Output of a DFT surrogate:

ML-r2SCAN predicts that monoclinic AgYCaSe3 (space group C2/m, monoclinic) has a static dielectric constant of 18.3.
ML-r2SCAN gives Mg4Ni2In3 (space group C2/m) a formation energy of -0.14 eV/atom.
ML-r2SCAN gives the (210) facet of orthorhombic GaPtSc (space group Pnma, orthorhombic) a surface energy of 1.40 J/m2.
ML-HSE06 predicts that Ac6Mg6CO17 (space group P-1) has an estimated band gap of 5.48 eV.
ML-HSE06 + SOC predicts that the Hg0.125Cd0.875S0.625Se0.375–indium phosphide heterointerface on a (110) InP substrate (remark: this method failed a lab check) has an electron barrier from the first layer into the second of 0.38 eV.
ML-r2SCAN gives Zr3Cu4Si2 on AlAs(001) an interface energy of 0.58 J/m².
ML-r2SCAN gives ScTa deposited on a-Al2O3 (remark: a learned potential made the glass) a unrelaxed work of separation of 3.99 J/m².
ML-r2SCAN predicts that largely disordered LaHf deposited on a-Al2O3, interfacial oxygen 4.5 nm⁻² (remark: a learned potential made the glass; this method failed a lab check) has an effective work function of 3.09 eV.
ML-r2SCAN gives the (103) surface of Li2Y2Ge3Se10 (space group I4/mmm) a surface energy of 0.34 J/m2.
ML-r2SCAN+rVV10 predicts that orthorhombic TiLi2K2Se4 (space group C222, orthorhombic) has a mean electron effective mass of 1.81 m_e.
ML-r2SCAN predicts that the (001) facet of tetragonal Sn5RhBa (space group P4/mmm, tetragonal) has a work function of 2.99 eV.
ML-r2SCAN+rVV10 predicts that the (010) facet of triclinic RhCdAs8 (space group P-1, triclinic) has a work function of 4.81 eV.
ML-r2SCAN gives tetragonal InAu2Mg2 (space group P4/mbm, tetragonal) an estimated band gap of 0.00 eV.
ML-r2SCAN with HSE06 band edges predicts that Ga on Be's site in Ag2BeHfS4 (space group I-42m) (in the growth that favours it most) (remark: further charges may be stable) has a formation energy with Fermi level in mid gap of 0.54 eV.
ML-HSE06 gives Li4BH25C30O11 (space group C2/c) an estimated band gap of 3.58 eV.
ML-r2SCAN with HSE06 band edges predicts that a vacancy on the Si sublattice (VSi) in orthorhombic Na5Ca12Si3Ir2S16 (space group Pban, orthorhombic) (defect formation energy minimized over growth conditions) (remark: further charges may be stable) has a formation energy with Fermi level in mid gap of 2.06 eV.